Machine-learning estimates, not calculations

We ran ML-r2SCAN+rVV10 on a film of cubic TbHg(110) on cubic SrTl(100) and found that its work of separation is 1.54 J m-2.

When a film of hexagonal Ti₂AlN(0001) on cubic Na(111) is calculated with ML-r2SCAN+rVV10, the work of separation is 1.56 J m-2.

When a film of orthorhombic IrGe(101) on orthorhombic Ca₂Ge(001) is calculated with ML-r2SCAN+rVV10 (remark: this method failed a lab check: work of separation), the work of separation is 2.19 J m-2.

When a film of tetragonal TaAs(103) on cubic YZn(100) is calculated with ML-r2SCAN+rVV10, the work of separation is 2.79 J m-2.

We ran ML-r2SCAN+rVV10 on Pnma Co2Si(100) on Cmcm ScSi(010) and found that its work of separation is 4.16 J m-2.

When a film of orthorhombic InVO₄(011) on tetragonal BiOBr(001) is calculated with ML-r2SCAN+rVV10, the work of separation is 0.31 J m-2.

We ran ML-r2SCAN+rVV10 on a film of cubic ThGe(100) on tetragonal GeO₂(100) (remark: this method failed a lab check: work of separation) and found that its work of separation is 1.97 J m-2.

We ran ML-r2SCAN+rVV10 on the Sr(111)/LaScO₃(001) (orthorhombic perovskite type) interface (remark: this method failed a lab check: a work of adhesion's change between two substrates) and found that its work of separation is 0.8 J m-2.